Surrogate-model predictions

crystal  method  remark  work of separation [J/m²]
C2221 Y3TaO7(110) on P-3m1 SnS2(0001)  surrogate r2SCAN+rVV10  -  0.46
ZrGe2(010) (Cmcm)/Gd3NbO7(010) (Cmcm)  surrogate r2SCAN+rVV10  this method failed a lab check: work of separation  0.98